# Predictions of a model fitted to DFT for known or invented materials (not first-principles results)

ML-r2SCAN gives PdCu3 deposited on InGaAs2(001) an interfacial energy of 0.71 J/m2.
ML-r2SCAN gives NbSn2 deposited on BP(110) an interfacial energy of 1.67 J/m2.
ML-r2SCAN predicts that Ti2Pd3 deposited on Si(001), with Er segregated at the interface has an interfacial energy of -0.11 J/m2.
ML-r2SCAN predicts that TaPt3 deposited on BeTe(001) has an interfacial energy of 1.21 J/m2.
ML-r2SCAN gives VNi2 deposited on AlN(0001) an interfacial energy of 2.64 J/m2.
ML-r2SCAN predicts that PtZn deposited on AlGaAs2(110) has an interfacial energy of 0.74 J/m2.
ML-r2SCAN gives RhO2 deposited on AlGaSb2(110) an interfacial energy of -5.28 J/m2.
ML-r2SCAN predicts that Ni3Si deposited on diamond(001) has an interfacial energy of 3.82 J/m2.
ML-r2SCAN predicts that NbB2 deposited on H-terminated diamond(111) has an interfacial energy of 1.29 J/m2.
ML-r2SCAN predicts that YB2 on ZnSe(110) has an interfacial energy of -0.03 J/m2.
ML-r2SCAN gives CuGa2 on H-terminated diamond(110) an interfacial energy of -0.17 J/m2.
ML-r2SCAN predicts that CrB2 deposited on GaAs(001) has an interfacial energy of 1.91 J/m2.
ML-r2SCAN predicts that Gd3Si5 deposited on β-Ga2O3(100) has an interfacial energy of -2.90 J/m2.
ML-r2SCAN gives ZrAl3 deposited on diamond(001) an interfacial energy of 3.78 J/m2.
ML-r2SCAN predicts that WB2 deposited on AlGaAs2(001) has an interfacial energy of 1.85 J/m2.
ML-r2SCAN gives VP4 deposited on ZnTe(110) an interfacial energy of 1.11 J/m2.
ML-r2SCAN gives CuS deposited on Ge(001) an interfacial energy of 0.33 J/m2.
ML-r2SCAN predicts that SrSi deposited on GaN(10-10) has an interfacial energy of 0.77 J/m2.
ML-r2SCAN gives V3Ir on CdZnTe2(001) an interfacial energy of 1.56 J/m2.
ML-r2SCAN predicts that NbRh deposited on CdS(10-10) has an interfacial energy of 0.41 J/m2.
ML-r2SCAN gives Ta2C deposited on InAlP2(110) an interfacial energy of 1.12 J/m2.
ML-r2SCAN gives Ti5Ge3 deposited on CdTe(001) an interfacial energy of 0.61 J/m2.
ML-r2SCAN gives RuSb deposited on GaN(10-10) an interfacial energy of 1.72 J/m2.
ML-r2SCAN predicts that TiRu deposited on ZnS(110) has an interfacial energy of 0.93 J/m2.
ML-r2SCAN gives ScCo deposited on c-BN(110) an interfacial energy of 2.72 J/m2.
ML-r2SCAN predicts that Zr3Cu4Si2 deposited on CdSe(0001) has an interfacial energy of -0.32 J/m2.
ML-r2SCAN predicts that HfGe2 on AlGaSb2(110) has an interfacial energy of 0.79 J/m2.
ML-r2SCAN predicts that YRh deposited on SiGe(001) has an interfacial energy of -0.25 J/m2.
ML-r2SCAN predicts that NbSn2 on InGaAs2(110) has an interfacial energy of 0.82 J/m2.
ML-r2SCAN gives Ir2Si deposited on ZnO(0001) an interfacial energy of 0.50 J/m2.
ML-r2SCAN gives VH2 on diamond(110) an interfacial energy of 3.34 J/m2.
ML-r2SCAN gives Au3Cu on β-Ga2O3(001) an interfacial energy of 1.61 J/m2.